## ZrNb3O6 (R-3), 300 K
ML-r²SCAN results
specific-heat-weighted anharmonic phonon linewidth in percent of frequency: 1.10

## Ca4Hf3O10 (Pbca), 300 K
ML-r²SCAN results
specific-heat-weighted anharmonic phonon linewidth in percent of frequency: 3.12

## AgSn2AlS4 (I-42m), 300 K
ML-r²SCAN results
specific-heat-weighted anharmonic phonon linewidth in percent of frequency: 7.18

## CuZn2AsTe4 (I-42m), 300 K
ML-r2SCAN+rVV10 results
specific-heat-weighted anharmonic phonon linewidth in percent of frequency: 1.56